Estimates only: a machine-learned model predicted what each named method would give, and no value below is a calculation or measurement. Some random noise has been added.

In the case of a single Ni interstitial immediately neighbouring substitutional Se on the O site in zircon, ZrSiO4, the neutral-pair binding energy from surrogate HSE06 is 0.35 eV.
Based on surrogate HSE06, the pair binding strength (energy by which the neutral pair lies below its separate neutral constituents) for the Pd interstitial as a nearest neighbour of Cr on the Mo sublattice in MoS2 (P63/mmc) is estimated at 0.7 eV.
Surrogate HSE06 predicts the pairing energy (isolated neutral defects minus neutral pair, positive if bound) for the nearest-neighbour configuration of an extra Mo atom between lattice sites and Cr on the La sublattice in La2O3 to be 3.6 eV.
The surrogate HSE06 functional places the neutral binding energy (referenced to the two isolated neutral defects, positive if pairing is favoured) for the 1NN complex of one Pd atom in an interstitial position with a vacancy on the Cu sublattice in Cu2O at 3.6 eV.
Surrogate HSE06 predicts the defect-pair binding energy (all species neutral, positive for attraction) for an extra Al atom between lattice sites as a nearest neighbour of the Cl-on-As substitution in BAs (F-43m) to be 2.2 eV.
System: Sc at an interstitial site adjacent to the N interstitial in 3C-SiC; functional: surrogate HSE06; neutral-pair binding energy (positive when the pair is more stable than its separate neutral parts): 3.48 eV.
As for the As_N substitutional defect and Te substituting for N on neighbouring sites in AlN, the defect-pair binding energy (all species neutral, positive for attraction) with surrogate HSE06 comes out at 0.3 eV.
Estimated defect-defect binding energy for the first-neighbour pair formed by one Mo atom in place of a host Ga atom and Ti occupying one Ga site in zinc-blende GaSb (remark: all defects neutral) (surrogate HSE06): 0.6 eV.
Within the surrogate HSE06 approximation, the binding energy (separated minus paired, all defects neutral) for a pair of adjacent defects in crystalline InGaZnO4, with Ga and Zn ordered in rows comprising La occupying one Zn site and interstitial H takes the value 0.57 eV.
For the neutral binding energy (referenced to the two isolated neutral defects, positive if pairing is favoured) for interstitial Fe and an interstitial Zr atom side by side in anatase TiO2, the surrogate HSE06 value is -0.45 eV.
The surrogate HSE06 result for the pair binding energy of the nearest-neighbour pair of the La_Si substitutional defect and an extra W atom between lattice sites in zircon, ZrSiO4 (remark: all defects neutral) is 6.45 eV.
Entry for the 1NN complex of an interstitial Ti atom with interstitial Ru in GaSb: surrogate HSE06 pair binding strength (energy by which the neutral pair lies below its separate neutral constituents) = 2.03 eV.
Going by surrogate HSE06, the neutral binding energy (referenced to the two isolated neutral defects, positive if pairing is favoured) for an interstitial Au atom and the B_i defect side by side in ZrSiO4 should be 2.65 eV.
For rutile GeO2 containing Sr occupying one Ge site and an extra Mo atom between lattice sites as nearest neighbours, surrogate HSE06 gives the neutral-pair binding energy (positive when the pair is more stable than its separate neutral parts) as 5.7 eV.
